compound & symmetry & functional & remark & result \\
\hline
antimony(011̄2)/single-layer phosphorene & - & ML-r²SCAN+rVV10 with HSE06 band edges & this method failed a lab check & Schottky barrier to the conduction band 0.50 eV \\
rhombohedral calcium tin oxide Ca₂Sn₃O₈ & No. 166 & ML-r²SCAN+rVV10 & - & predicted bandgap 3.13 eV \\
P63mc CdSe(11-20) on Ia-3 Ho2O3(110) & - & ML-r²SCAN+rVV10 with HSE06 band edges & 4f levels left out & VBM of CdSe relative to Ho₂O₃ 1.29 eV \\
orthorhombic Ge₂RhPt & No. 25 & ML-r²SCAN & - & plasma energy ħω_p 4.70 eV \\